Estimates from a network trained on simulations:

compound, space group, theory, remark, result
"ZnTe/In0.875Al0.125As0.875Sb0.125 heterojunction, (001) orientation, at the in-plane lattice constant of ZnTe", -, ML-HSE06 with spin–orbit coupling, this method failed a lab check, VBM of ZnTe relative to In0.875Al0.125As0.875Sb0.125 -0.16 eV
Rh4Sr, I4/m, ML-PBEsol, -, estimated bandgap energy 0.00 eV
V3Sn(100)/cubic SrZrO3(100), -, ML-r2SCAN+rVV10, this method failed a lab check, work of separation 2.18 J m⁻²
O6PrTeYb, P-3m1, ML-DD-RSH-CAM with spin-orbit coupling, 4f levels left out, estimated bandgap energy 6.19 eV